Estimates, from a fitted model

# ML-estimated total thermal conductivity [W/m·K]; ML-estimated Debye temperature θ_D [K]; ML-estimated bulk modulus B [GPa]; ML-estimated atomic volume [Å³]
Ta₄SnTe₄, 1.52 166 44.0 26.8
Ga₀.₉₉₅Nd₀.₀₀₅VO₄, 3.57 504 108 12.07
Ti₁₀Hf₅ZnSb₉, 7.7 291 111 19.42
HfAgSbSe₄ (space group Imma, #74), 0.63 173 47.9 25.4
Al₀.₅₉Ga₀.₄₁N, 35.0 772 204 10.84
MnCuBi₂O₆, 1.77 306 85 12.57
Ti₅Ga₁.₇₈Ge₁.₂₂, 5.3 436 125 16.39
Cs3Bi2Br6Cl3, 0.220 128 13.3 36.9
SrZn₂Sb₁.₄N₀.₆ (space group P3̄m1, #164), 1.94 237 58 22.6
K3AgI4, 0.57 125 13.8 39.9
CaCo2As0.5P1.5, 20.0 380 84 14.72
GePdY (space group F4̄3m, #216), 13.1 304 113 19.19
Cu₃NbS₃.₁₆Se₀.₈₄ (space group P4̄3m, #215), 3.11 283 44.9 20.6
Dy₄Ge₂S₃O₇, 2.18 374 118 15.03
Cs2BaSe2, 0.81 135 18.3 41.9
LiY0.1Lu0.9F4, 4.04 363 86 11.63
Ce0.79Sm0.21O1.8, 6.0 432 183 13.90
Ca₀.₄Sr₀.₆F₂, 3.95 409 72 15.11
K₀.₂Rb₀.₈MnBi, 2.09 153 23.6 32.6
AlN₂Na₃, 4.16 506 65 13.73
YCuSb, 4.59 312 73 21.8
AuC₅O₄Cl₄, 1.72 156 9.2 18.66
Nd₀.₆₆Sr₀.₃₄NiO₂, 3.08 389 121 12.89
RbBi₃, 8.6 114 31.1 35.1